# A fitted model's guesses for real and hypothetical materials

At the ML-DFT (r2SCAN) level, MoTaY (Imma) shows an interband part of Im ε(ω) at a photon energy of 1.5 eV of 28.8.

At the ML-DFT (r2SCAN) level, Al8Ca3Ba (R3m) shows an interband part of Im ε(ω) at a photon energy of 1.5 eV of 19.1.

According to ML-DFT (r2SCAN), Ru3Co (P-6m2) has an interband part of Im ε(ω) at a photon energy of 1.5 eV of 59.7.

According to ML-DFT (r2SCAN), MgAu2Y6 (Immm) has an interband part of Im ε(ω) at a photon energy of 1.5 eV of 23.8.

According to ML-DFT (r2SCAN), Pd24Al4Sc3Y (P4/mmm) has an interband part of Im ε(ω) at a photon energy of 1.5 eV of 17.2.

According to ML-DFT (r2SCAN), W15Rh6Ir6In2V3 (P4/nmm) has an interband part of Im ε(ω) at a photon energy of 1.5 eV of 38.3.

According to ML-DFT (r2SCAN), Th2CAs (Fd-3m) has an interband part of Im ε(ω) at a photon energy of 1.5 eV of 8.0.

According to ML-DFT (r2SCAN), Ir7MoGa2InNb (Fm-3m) has an interband part of Im ε(ω) at a photon energy of 1.5 eV of 28.4.

At the ML-DFT (r2SCAN) level, CrBa3P2 (Cmmm) shows an interband part of Im ε(ω) at a photon energy of 1.5 eV of 5.77.

According to ML-DFT (r2SCAN), Ba3Pt4Mo4 (Immm) has an interband part of Im ε(ω) at a photon energy of 1.5 eV of 22.8.

At the ML-DFT (r2SCAN) level, AuAgZn10Ba4 (Cmcm) shows an interband part of Im ε(ω) at a photon energy of 1.5 eV of 24.6.

At the ML-DFT (r2SCAN) level, Sc4SnC2Bi (P-6m2) shows an interband part of Im ε(ω) at a photon energy of 1.5 eV of 16.8.